Values estimated by a neural network for known or invented materials (not first-principles results)

| compound | functional | valence band lineup (film measured from the substrate) [eV] |
|---|---|---|
| Fm-3m KCl(100) on Ibam SiSe2(010) | ML-r2SCAN+rVV10 with HSE06 band edges | -1.0 |
| α-BiTaO$_{4}$(010) deposited on cubic Rb$_{2}$O(111) | ML-r2SCAN+rVV10 with HSE06 band edges | -1.6 |